## PtSiBi in P213
ML-DFT (r2SCAN) results
K_0: 117 GPa

## tetragonal CaVCoAs2 in I-4m2, tetragonal
ML-DFT (r2SCAN) results
G-modulus: 26.7 GPa

## monoclinic Ca2Ga(CN2)2N in P2_1, monoclinic
ML-DFT (r2SCAN) results
remark: without LO-TO splitting
ω_max(Γ): 2134 cm⁻¹

## P63/mmc GaSe(0001) on F-43m AlP(110)
ML-r2SCAN+rVV10 with HSE06 band edges results
valence-band edge of GaSe above that of AlP: 0.73 eV